Learned estimates of DFT results for possibly hypothetical materials (not first-principles results)

Compound & Space group & Case & Method & Remark & Result \\
\hline
PbCl2-type strontium difluoride(100) & - & from the bulk band edges & ML-DFT-r2SCAN & - & ionization energy 8.47 eV \\
K4Ti2O19B8H2 & C2/c & - & ML-DFT-HSE06 & - & predicted band gap 5.04 eV \\
Ga2In2AlY2Sb & Pmmm & - & ML-DFT-r2SCAN & - & plasma frequency 6.03 eV \\
Ba18Cu6Ge5Mo3 & P-4m2 & (Cu_Ge + Ge_Cu) defect complex, charge: 0 & ML-DFT-r2SCAN & - & energy to exchange two nearby atoms 0.44 eV \\
Au4Y4Ba & Immm & - & ML-DFT-r2SCAN & - & formation energy -0.77 eV per atom \\
Zn3Ti/Al2O3 & - & - & ML-DFT-r2SCAN & a learned potential made the glass; this method failed a lab check & effective work function 3.82 eV \\
Mg3NaSbO6 & C2 & - & ML-DFT-r2SCAN & without LO-TO splitting & highest zone-center phonon 680 cm⁻¹ \\
InCr2ZrN4 & Cmcm & - & ML-r2SCAN+U & - & formation energy -0.83 eV per atom \\
Au7Hf6MgGe7 & P2/m & - & ML-DFT-r2SCAN & - & shear modulus 42.9 GPa \\
Pt2Sn3 on Cd2SeTe(001) & - & - & ML-DFT-r2SCAN & - & interface energy 0.68 J/m² \\
Sn2FeHf4 & I4/mcm & - & ML-DFT-r2SCAN & - & plasma frequency 2.22 eV \\
Sc2Na3Te2S2Br3 & Pnma & - & ML-r2SCAN+rVV10 & without LO-TO splitting & highest zone-center phonon 368 cm⁻¹ \\